Values estimated by a neural network for known or invented materials:

ML-r2SCAN+rVV10 run on Y–Ta–O glass (17.8 at.% Y, 15.8 at.% Ta and 66.3 at.% O) (remark: a learned potential made the glass) finished: Young's modulus = 107 GPa
ML-r²SCAN run on Zr8C3N2 [C2/m] finished: bulk modulus = 169 GPa
ML-r2SCAN+rVV10 run on Cs3Pb2I2Br5 [P1] finished: electron effective mass = 0.38 m_e
ML-r²SCAN run on C5H8ClNO3 [Cm], (51-2) surface, from the bulk band edges finished: ionization potential = 6.58 eV